# Machine-learning estimates for known or invented materials

film of cubic FeCo(110) on orthorhombic SrCaSn(001) by ML-r2SCAN+rVV10 with HSE06 band edges (remark: this method failed a lab check) -> n-type SBH 0.42 eV
film of monoclinic CuAl(10-1) on InNbO4(010) (C2/c) by ML-r2SCAN+rVV10 with HSE06 band edges (remark: this method failed a lab check) -> n-type SBH 0.58 eV
I4/mcm V5Si3(101) on P63/mmc Al5C3N(0001) by ML-r2SCAN+rVV10 with HSE06 band edges (remark: this method failed a lab check) -> n-type SBH 0.58 eV
Pm-3m SrMg(100) on R-3c Ga2O3(0001) by ML-r2SCAN+rVV10 with HSE06 band edges (remark: this method failed a lab check) -> n-type SBH 0.10 eV
film of cubic TiN(100) on trigonal CaMg2Sb2(0001) by ML-r2SCAN+rVV10 with HSE06 band edges (remark: this method failed a lab check) -> n-type SBH 0.56 eV
film of hexagonal Ti3Se4(10-10) on tetragonal AgAlSe2(103) by ML-r2SCAN+rVV10 with HSE06 band edges (remark: this method failed a lab check) -> n-type SBH 0.69 eV
Pnma Cr3C2(100) on R3m InGaZnO4(11-20) by ML-r2SCAN+rVV10 with HSE06 band edges (remark: this method failed a lab check) -> n-type SBH -0.07 eV
Im-3m Nb(100) on I-42m Cu2MgGeTe4(001) by ML-r2SCAN+rVV10 with HSE06 band edges (remark: this method failed a lab check) -> n-type SBH 0.45 eV
film of tetragonal NbP(103) on trigonal Mg3Sb2(0001) by ML-r2SCAN+rVV10 with HSE06 band edges (remark: this method failed a lab check) -> n-type SBH 0.40 eV
Fm-3m YSb(100) on P-3m1 HfS2(0001) by ML-r2SCAN+rVV10 with HSE06 band edges (remark: this method failed a lab check) -> n-type SBH 0.20 eV
film of cubic VH2(111) on double perovskite Ca3WO6(010) by ML-r2SCAN+rVV10 with HSE06 band edges (remark: this method failed a lab check) -> n-type SBH 0.59 eV
film of hexagonal TaB2(10-11) on trigonal SrMg2As2(0001) by ML-r2SCAN+rVV10 with HSE06 band edges (remark: this method failed a lab check) -> n-type SBH 0.80 eV
film of monoclinic MoTe2(001) on chalcopyrite CuBS2(110) by ML-r2SCAN+rVV10 with HSE06 band edges (remark: this method failed a lab check) -> n-type SBH 1.42 eV
film of cubic Ir(100) on K2NiF4-type Ba2ZrS4(001) by ML-r2SCAN+rVV10 with HSE06 band edges (remark: this method failed a lab check) -> n-type SBH -0.74 eV
film of cubic ZrB12(110) on tetragonal ZnF2(100), coincidence cell 3 by ML-r2SCAN+rVV10 with HSE06 band edges (remark: this method failed a lab check) -> n-type SBH 1.30 eV
film of L12-ordered CuAu3(100) on bixbyite Gd2O3(110) by ML-r2SCAN+rVV10 with HSE06 band edges (remark: this method failed a lab check; 4f levels left out) -> n-type SBH 2.32 eV
film of cubic HfC(100) on tetragonal ZnGeAs2(110) by ML-r2SCAN+rVV10 with HSE06 band edges (remark: this method failed a lab check) -> n-type SBH 0.56 eV
film of C49 ZrSi2(010) on SnSe(010) (Cmcm) by ML-r2SCAN+rVV10 with HSE06 band edges (remark: this method failed a lab check) -> n-type SBH -0.09 eV
film of hexagonal Zr5Al3C(0001) on cubic PbS(111) by ML-r2SCAN+rVV10 with HSE06 band edges (remark: this method failed a lab check) -> n-type SBH -0.29 eV
film of full-Heusler Co2FeAl(100) on trigonal Pr2O2S(0001), coincidence cell 3 by ML-r2SCAN+rVV10 with HSE06 band edges (remark: this method failed a lab check; 4f levels left out) -> n-type SBH 1.11 eV
P6222 NbSi2(0001) on F-43m ScPdSb(100) by ML-r2SCAN+rVV10 with HSE06 band edges (remark: this method failed a lab check) -> n-type SBH 0.46 eV
film of cubic TiN(100) on cubic Mg2Si(110) by ML-r2SCAN+rVV10 with HSE06 band edges (remark: this method failed a lab check) -> n-type SBH 0.12 eV
film of rhombohedral Zr3O(0001) on orthorhombic ZnGeN2(010) by ML-r2SCAN+rVV10 with HSE06 band edges (remark: this method failed a lab check) -> n-type SBH 0.88 eV
film of orthorhombic Pd2B(101) on corundum-type Mg4Nb2O9(0001) by ML-r2SCAN+rVV10 with HSE06 band edges (remark: this method failed a lab check) -> n-type SBH 2.67 eV